Estimates, from a fitted model

Columns: ML-estimated Young's modulus [GPa]; ML-estimated coefficient of thermal conductivity [W/(m K)]; ML-estimated highest zone-center phonon frequency [cm^-1]; ML-estimated bulk modulus [gigapascals]
Sr2Ho6Hf2O15 = 200 1.87 731 149
Nd4Hf3O12 = 220 2.45 740 167
Ga6P = 90 16.7 328 59
Pd3Tb2CaO7 = 170 3.04 628 153
VC0.3N0.7 = 420 26.8 619 288
Si0.3Ge0.7C1.017B0.015 = 370 104 892 195
Zr2SiC = 260 29.0 579 164
NbTb3O7 = 190 0.98 844 137
Sc0.94Ga0.06 = 80 7.5 245 59
Nd2.45Ca2.55Ge4 = 100 4.35 236 60
Hf0.8Nb0.2B2 = 539 82 838 259
V12Si13 = 290 20.8 488 174
ClNi = 43 13.1 316 32.4
Al2SrLu2O7 = 270 3.28 785 188
Ti0.55Mo0.45C = 503 32.7 710 292
Cd3N2 = 110 6.5 470 112